ML-r2SCAN+rVV10 gives MnSnGeTeSe₂ [P1̄, No. 2] a pressure derivative of the band gap of -124 meV/GPa.
ML-r2SCAN gives MgCr2Si2Ge4O15 [C2/c] a pressure derivative of the band gap of -13 meV/GPa.
ML-r2SCAN+rVV10 predicts that potassium thallium chloride (K₃Tl₂Cl₉) [P1, No. 1] has a pressure derivative of the band gap of -54 meV/GPa.
ML-r2SCAN+U predicts that thallium vanadium fluoride (Tl₂VF₅) [P4/mmm, No. 123] has a pressure derivative of the band gap of -14 meV/GPa.
ML-r2SCAN+rVV10 predicts that sodium hexachlorozirconate(IV) (Na₂ZrCl₆) [R3̄, No. 148] has a pressure derivative of the band gap of -80 meV/GPa.
ML-r2SCAN+U gives InMoO4Cl [Pc] a pressure derivative of the band gap of 10 meV/GPa.
ML-r2SCAN+U gives BaAlFe4O7 [P21] a pressure derivative of the band gap of -9 meV/GPa.
ML-r2SCAN gives calcium yttrium fluoride (CaY₂F₈) [C2/m, No. 12] a pressure derivative of the band gap of 22 meV/GPa.
ML-r2SCAN+U predicts that Sr2Se3O8 [C2/c] has a pressure derivative of the band gap of -38 meV/GPa.
ML-r2SCAN+rVV10 gives PdS₂O₅ [C2/c, No. 15] a pressure derivative of the band gap of -30 meV/GPa.
ML-r2SCAN+rVV10 predicts that TlSrBr₂Cl [Cmcm, No. 63] has a pressure derivative of the band gap of -108 meV/GPa.
ML-r2SCAN+rVV10 predicts that zinc aluminum gallium selenide (ZnAlGaSe₄) [I4̄, No. 82] has a pressure derivative of the band gap of 77 meV/GPa.